AgBiSe2 (space group R-3m, rhombohedral) / ML-r²SCAN / electron effective mass m_n* (density of states): 0.4 m0
NaGaCuRuO4 (space group P-1, triclinic) / ML-r²SCAN / electron effective mass m_n* (density of states): 7 m0
PbLa2S4 (space group Pnma, orthorhombic) / ML-r²SCAN / electron effective mass m_n* (density of states): 3 m0
Ba18Ni13O42 (space group P1) / ML-r²SCAN+U / electron effective mass m_n* (density of states): 10 m0
La4Mg2BeCdSe5O5 (space group C2/c, monoclinic) / ML-r²SCAN / electron effective mass m_n* (density of states): 1.4 m0
Ba2NdWO6 (space group C2/m) / ML-r²SCAN+U / electron effective mass m_n* (density of states): 1.3 m0
Y2PO2F7 (space group C2/c, monoclinic) / ML-r²SCAN / electron effective mass m_n* (density of states): 1.1 m0
Fr3Sb2Br9 (space group P-3m1, trigonal) / ML-r²SCAN+rVV10 / electron effective mass m_n* (density of states): 0.8 m0